Neural-network predictions for materials that may not exist (not first-principles results):

With ML-r2SCAN+rVV10 and r2SCAN, we obtain for ordered Ho₂Te₁.₅Se₁.₅ (Cm) a largest longitudinal open-circuit electric field per unit uniaxial stress of 23 mV m/N. With ML-r2SCAN and PBEsol+U, we obtain for ordered Ba₁.₅SrCa₀.₅FeN₃ (R3m) a largest longitudinal open-circuit electric field per unit uniaxial stress of 39 mV m/N. Calculations on Li₂ZnSnSeS₃ (P1) with ML-r2SCAN meta-GGA yield a largest longitudinal open-circuit electric field per unit uniaxial stress of 72 mV m/N. With ML-r2SCAN+rVV10 and r2SCAN, we obtain for CdGa₂Te₂Se₂ (C2) a largest longitudinal open-circuit electric field per unit uniaxial stress of 32 mV m/N. With ML-r2SCAN and PBEsol+U, we obtain for Cu₄MnIn₂S₇ (C2) a largest longitudinal open-circuit electric field per unit uniaxial stress of 25 mV m/N. Calculations on YCuHgAs₂ (P3m1) with ML-r2SCAN meta-GGA yield a largest longitudinal open-circuit electric field per unit uniaxial stress of 55 mV m/N. With ML-r2SCAN meta-GGA, we obtain for K₂CdSnS₄ (Pmn2₁) a largest longitudinal open-circuit electric field per unit uniaxial stress of 159 mV m/N. Calculations on CuUO₃ (R3c) with ML-r2SCAN+U and HSE06 yield a largest longitudinal open-circuit electric field per unit uniaxial stress of 106 mV m/N. With ML-r2SCAN+U and HSE06, we obtain for Co2P3O8 (P1) a largest longitudinal open-circuit electric field per unit uniaxial stress of 80 mV m/N. With ML-r2SCAN meta-GGA, we obtain for Li₂TaAlO₆ (P4mm) a largest longitudinal open-circuit electric field per unit uniaxial stress of 79 mV m/N. Calculations on Ag₃Sn₂Si₃As₆ (I4̄3m) with ML-r2SCAN meta-GGA yield a largest longitudinal open-circuit electric field per unit uniaxial stress of 2 mV m/N. With ML-r2SCAN+rVV10 and r2SCAN, we obtain for Ba₂ZnTe₂F₂ (P4̄m2) a largest longitudinal open-circuit electric field per unit uniaxial stress of 7 mV m/N.